Machine-learning estimates, not calculations

Q: What does ML-estimated r²SCAN+rVV10 give for Fd-3m LaNi2(110) on Ama2 Sr2SnS4(100) (remark: this method failed a lab check: work of separation)?
A: The work of separation is 2.06 J/m².

Q: What does ML-estimated r²SCAN+rVV10 give for P6/mmm LaCu2(10-11) on I-4 BAsO4(100) (remark: this method failed a lab check: work of separation)?
A: The work of separation is 1.94 J/m².

Q: What does ML-estimated r²SCAN+rVV10 give for a film of RuO$_2$(110) on HfS$_2$(0001) (remark: this method failed a lab check: work of separation)?
A: The work of separation is 0.37 J/m².

Q: What does ML-estimated r²SCAN+rVV10 give for a film of W$_2$C(111) on body-centered cubic W(100)?
A: The work of separation is 6.15 J/m².

Task: estimate the ML-estimated r²SCAN+rVV10 result for a film of Ti$_4$O$_5$(001) on BAs(100) (remark: this method failed a lab check: work of separation).
Answer: work of separation 2.24 J/m²

Task: estimate the ML-estimated r²SCAN+rVV10 result for a film of BaNb$_4$O$_6$(100) on orthorhombic perovskite BaTiO$_3$(100) (remark: this method failed a lab check: work of separation).
Answer: work of separation 3.66 J/m²

Q: What does ML-estimated r²SCAN+rVV10 give for a film of Co$_2$Si(101) on Cu(110)?
A: The work of separation is 3.72 J/m².

Task: estimate the ML-estimated r²SCAN+rVV10 result for Pnma Co2Si(100) on Fm-3m KI(110) (remark: this method failed a lab check: work of separation).
Answer: work of separation 0.85 J/m²

Task: estimate the ML-estimated r²SCAN+rVV10 result for a film of HoTe(100) on VIr$_3$(100).
Answer: work of separation 3 J/m²

Q: What does ML-estimated r²SCAN+rVV10 give for a film of VH$_2$(110) on NbGa$_3$(101)?
A: The work of separation is 2.5 J/m².

Q: What does ML-estimated r²SCAN+rVV10 give for Fm-3m Pd(110) on P2/c YTaO4(001) (remark: this method failed a lab check: work of separation)?
A: The work of separation is 1.28 J/m².

Task: estimate the ML-estimated r²SCAN+rVV10 result for the Y(0001)/CaF$_2$(111) (fluorite structure) interface (remark: this method failed a lab check: a work of adhesion's change between two substrates).
Answer: work of separation 0.72 J/m²

Task: estimate the ML-estimated r²SCAN+rVV10 result for a film of LiPd(10$\bar{1}$0) on NaLuS$_2$(10$\bar{1}$4) (remark: this method failed a lab check: work of separation).
Answer: work of separation 1.3 J/m²

Task: estimate the ML-estimated r²SCAN+rVV10 result for a film of Ru$_2$B$_3$(10$\bar{1}$0) on Ni(110).
Answer: work of separation 4.15 J/m²

Q: What does ML-estimated r²SCAN+rVV10 give for a film of hexagonal Co(0001) on GaSb(111)A (remark: this method failed a lab check: work of separation)?
A: The work of separation is 2.18 J/m².

Q: What does ML-estimated r²SCAN+rVV10 give for a film of ThNi$_2$(0001) on Pt$_2$Si(101)?
A: The work of separation is 4.36 J/m².

Task: estimate the ML-estimated r²SCAN+rVV10 result for a film of ZrGe$_2$(010) on AlNbO$_4$(20$\bar{1}$) (remark: this method failed a lab check: work of separation).
Answer: work of separation 0.73 J/m²

Task: estimate the ML-estimated r²SCAN+rVV10 result for a film of BaZrO$_3$(110) on RuIn$_3$(101).
Answer: work of separation 0.89 J/m²

Task: estimate the ML-estimated r²SCAN+rVV10 result for the La(111)/Mg-terminated KMgF$_3$(001) (cubic perovskite structure) interface (remark: this method failed a lab check: a work of adhesion's change between two substrates).
Answer: work of separation 0.62 J/m²

Task: estimate the ML-estimated r²SCAN+rVV10 result for a film of AlN(10$\bar{1}$0) on BaSb$_2$O$_6$(10$\bar{1}$1).
Answer: work of separation 2.3 J/m²

Task: estimate the ML-estimated r²SCAN+rVV10 result for a film of AlPO$_4$(10$\bar{1}$0) on InBO$_3$(10$\bar{1}$1).
Answer: work of separation 1.79 J/m²

Task: estimate the ML-estimated r²SCAN+rVV10 result for a film of ScSi(010) on AcH$_2$(111).
Answer: work of separation 1.44 J/m²

Task: estimate the ML-estimated r²SCAN+rVV10 result for a film of Cs$_2$S(001) on orthorhombic CaSnO$_3$(010).
Answer: work of separation 0.71 J/m²

Task: estimate the ML-estimated r²SCAN+rVV10 result for a film of Ag(100) on tetragonal YSi$_2$(101).
Answer: work of separation 1.91 J/m²

Task: estimate the ML-estimated r²SCAN+rVV10 result for a film of LaSe(100) on Li$_3$P(0001) (remark: this method failed a lab check: work of separation).
Answer: work of separation 0.53 J/m²

Q: What does ML-estimated r²SCAN+rVV10 give for a film of KNO$_3$(11$\bar{2}$0) on CaCN$_2$(01$\bar{1}$2)?
A: The work of separation is 0.5 J/m².

Task: estimate the ML-estimated r²SCAN+rVV10 result for a film of SiTe$_2$(01$\bar{1}$1) on Ti(0001).
Answer: work of separation 3.19 J/m²

Q: What does ML-estimated r²SCAN+rVV10 give for a film of TiN(100) on PrCd(100)?
A: The work of separation is 1.58 J/m².

Q: What does ML-estimated r²SCAN+rVV10 give for P6/mmm AlB2(0001) on Fd-3m CoCr2O4(111) (remark: this method failed a lab check: work of separation)?
A: The work of separation is 2.37 J/m².

Q: What does ML-estimated r²SCAN+rVV10 give for a film of AuSn$_4$(110) on ZnWO$_4$(111) (remark: this method failed a lab check: work of separation)?
A: The work of separation is 0.43 J/m².

Q: What does ML-estimated r²SCAN+rVV10 give for a film of NaHF$_2$(01$\bar{1}$2) on SrCN$_2$(11$\bar{2}$0)?
A: The work of separation is 0.51 J/m².

Q: What does ML-estimated r²SCAN+rVV10 give for Sr(001) on HfO2(001) (baddeleyite structure) (remark: this method failed a lab check: a work of adhesion's change between two substrates)?
A: The work of separation is 1.44 J/m².